A fitted model's guesses for known or invented materials (not calculations):

Calculations on Sr2IrGa [P42mc] with ML-r2SCAN+rVV10 yield a −Re(ε)/Im(ε) at a wavelength of 633 nm of 0.14. With ML-r²SCAN, we obtain for Pd4V3 [Immm] a −Re(ε)/Im(ε) at a wavelength of 633 nm of 0.08. With ML-r²SCAN, we obtain for Al4Ag8Sn3As13 [Cm] a −Re(ε)/Im(ε) at a wavelength of 633 nm of 0.02. Calculations on RhIrPt [P-3m1] with ML-r²SCAN yield a −Re(ε)/Im(ε) at a wavelength of 633 nm of 1.00. Calculations on Y4Pd3Ag [Pmm2] with ML-r²SCAN yield a −Re(ε)/Im(ε) at a wavelength of 633 nm of 0.30. Calculations on PdCu4Zn4 [I4/mmm] with ML-r²SCAN yield a −Re(ε)/Im(ε) at a wavelength of 633 nm of 2.89. Calculations on CaRe20SiPd4 [R-3m] with ML-r²SCAN yield a −Re(ε)/Im(ε) at a wavelength of 633 nm of 0.03. Calculations on Li3Cu [Imm2] with ML-r²SCAN yield a −Re(ε)/Im(ε) at a wavelength of 633 nm of 3.12. Calculations on CaYCo2 [Amm2] with ML-r²SCAN yield a −Re(ε)/Im(ε) at a wavelength of 633 nm of 0.02. Calculations on Sc2AgPt3Y2 [P3m1] with ML-r²SCAN yield a −Re(ε)/Im(ε) at a wavelength of 633 nm of 0.25. With ML-r²SCAN, we obtain for BaAu3Ge2 [Cmcm] a −Re(ε)/Im(ε) at a wavelength of 633 nm of 0.08. With ML-r²SCAN, we obtain for In4Al2As [Cmmm] a −Re(ε)/Im(ε) at a wavelength of 633 nm of 0.96. With ML-r²SCAN, we obtain for SrScAu3 [Cmcm] a −Re(ε)/Im(ε) at a wavelength of 633 nm of 0.34. With ML-r²SCAN, we obtain for Y2Mg2Fe3Ni4Pt4 [P4/mmm] a −Re(ε)/Im(ε) at a wavelength of 633 nm of 0.20. With ML-r2SCAN+rVV10, we obtain for Sr3Rh2Pd2As4 [P-3m1] a −Re(ε)/Im(ε) at a wavelength of 633 nm of 0.07. With ML-r²SCAN, we obtain for Sr7In16PtAu16 [P-4m2] a −Re(ε)/Im(ε) at a wavelength of 633 nm of 0.89. With ML-r²SCAN, we obtain for MgScIn7Ni10 [P4/nmm] a −Re(ε)/Im(ε) at a wavelength of 633 nm of 0.11. With ML-r²SCAN, we obtain for La2Ag7Mg3 [Imm2] a −Re(ε)/Im(ε) at a wavelength of 633 nm of 1.08. Calculations on Ba6CaGa7Cu3 [P6/mmm] with ML-r²SCAN yield a −Re(ε)/Im(ε) at a wavelength of 633 nm of 0.22. Calculations on In2Ir3Rh24Au3 [Amm2] with ML-r²SCAN yield a −Re(ε)/Im(ε) at a wavelength of 633 nm of 0.84. With ML-r²SCAN, we obtain for Sc3Si7Ir4 [C2/m] a −Re(ε)/Im(ε) at a wavelength of 633 nm of 0.01. Calculations on GeGa2Al [Pnma] with ML-r²SCAN yield a −Re(ε)/Im(ε) at a wavelength of 633 nm of 0.36. With ML-r²SCAN, we obtain for SrMg5Ag2 [Immm] a −Re(ε)/Im(ε) at a wavelength of 633 nm of 1.60. Calculations on La2Mg3Cu9 [C222] with ML-r²SCAN yield a −Re(ε)/Im(ε) at a wavelength of 633 nm of 0.65. With ML-r²SCAN, we obtain for Ti3MgPt2 [P4/mmm] a −Re(ε)/Im(ε) at a wavelength of 633 nm of 0.19. Calculations on Sr3Pd6Ge4N2 [Immm] with ML-r²SCAN yield a −Re(ε)/Im(ε) at a wavelength of 633 nm of 0.33. With ML-r²SCAN, we obtain for Ag6ZnSb [P4/mmm] a −Re(ε)/Im(ε) at a wavelength of 633 nm of 1.27. With ML-r²SCAN, we obtain for Mn8Nb4Cr [C2/m] a −Re(ε)/Im(ε) at a wavelength of 633 nm of 0.03. With ML-r2SCAN+rVV10, we obtain for YO [I-43m] a −Re(ε)/Im(ε) at a wavelength of 633 nm of 0.14. With ML-r²SCAN, we obtain for Rh2AuZn3 [P4/mmm] a −Re(ε)/Im(ε) at a wavelength of 633 nm of 0.29. Calculations on Ho2Pd2In [R-3m] with ML-r²SCAN yield a −Re(ε)/Im(ε) at a wavelength of 633 nm of 0.39. With ML-r²SCAN, we obtain for BaPdZn2 [Cmcm] a −Re(ε)/Im(ε) at a wavelength of 633 nm of 0.69.